LaPd4Sb2 (space group I4/mmm) was studied in ML-r2SCAN, where its R(550 nm) equals 48.9 %.
trigonal CrBiO3 (space group P-31m) was studied in ML-HSE06, of the electrons alone, at long wavelengths, where its refractive index (RI) equals 2.45.